A fitted model's guesses for possibly hypothetical materials (not first-principles results):

Compound & Symmetry & System & Method & Remark & Result \\
\hline
YAu6Zn6 & P6/mmm & - & ML-DFT-r2SCAN & - & plasma frequency 5.00 eV \\
Sr2RuGa2 & C2/m & - & ML-DFT-r2SCAN & - & plasma frequency 2.53 eV \\
C20H32Cl9In3P4 & P1 & - & ML-DFT-HSE06 & - & estimated band gap 4.51 eV \\
HfAlC6 & P63mc & - & ML-DFT-r2SCAN & without LO-TO splitting & highest zone-center phonon frequency 1946 cm-1 \\
FeNb2S4(01-13) & P-3m1 & - & ML-DFT-r2SCAN & - & work function 4.82 eV \\
NiCoSn & P-62m & - & ML-DFT-r2SCAN & without LO-TO splitting & highest zone-center phonon frequency 248 cm-1 \\
Fe (110)/thortveitite-structured Y2Si2O7 (110) interface & - & - & ML-r2SCAN+rVV10 & this method failed a lab check & work of separation 1.27 J/m² \\
PdGa5/Ga2AsSb (110) interface & - & - & ML-DFT-r2SCAN & - & interface energy 0.45 J/m² \\
Mg3Ag5In & P6_3/mcm & - & ML-DFT-r2SCAN & - & plasma frequency 6.16 eV \\
La (111)/Ti-terminated 211 MAX-structured Ti2AlN (0001) interface & - & - & ML-r2SCAN+rVV10 & this method failed a lab check & work of separation 2.96 J/m² \\
monolayer ZrS3 on Mg(10-10) & - & - & ML-r2SCAN+rVV10 & - & unrelaxed work of separation 2.45 J/m² \\
ZrSiTe/monolayer ZrSe2 & - & - & ML-r2SCAN+rVV10 & - & unrelaxed work of separation 0.27 J/m² \\
barium in cobalt at 500 K & - & - & ML-DFT-r2SCAN & - & free energy of segregation to grain boundaries -2.22 eV \\
Tl (0001)/fluorite-structured SrF2 (110) interface & - & - & ML-r2SCAN+rVV10 & this method failed a lab check & work of separation 0.34 J/m² \\
Sc3PtAu2In3 & P-62m & - & ML-DFT-r2SCAN & - & formation energy -0.84 eV/atom \\
HgBe7Te8 & Pm & Te migration by the interstitial mechanism, path: the easiest & ML-r2SCAN on a learned potential's paths & - & migration barrier 0.20 eV \\
a-SiO2/(B,Dy)Ox/a-HfO2 (B:Dy = 50:50 in the interlayer) & - & - & ML-DFT-r2SCAN & a learned potential made the glass; this method failed a lab check; the HfO2 is largely crystalline & threshold shift -0.260 V \\
Ba4In2Te2S5 & P4/mbm & - & ML-r2SCAN+rVV10 & - & estimated band gap 2.48 eV \\
monolayer PtS2 on Nb(100) & - & - & ML-r2SCAN+rVV10 with HSE06 band edges & this method failed a lab check & electron barrier 2.01 eV \\
Nb2Co2InBi & I-42d & - & ML-DFT-HSE06 & - & electronic permittivity 21.9 \\
amorphous Hf74Zr16Ba10 oxide & - & - & ML-DFT-r2SCAN & a learned potential made the glass & static dielectric constant 18.7 \\
Sc2AsO & R-3m & - & ML-DFT-r2SCAN & - & bulk modulus 122 GPa \\
HfTiCoRu & F-43m & - & ML-DFT-r2SCAN & - & plasma frequency 4.04 eV \\
CaY5Al4 & P4/mmm & (110) surface & an ML model of the study of adsorption in HSE06+D4 (starting from r2SCAN+rVV10's structures) & - & adsorption energy of O by HSE06+D4 -3.21 eV \\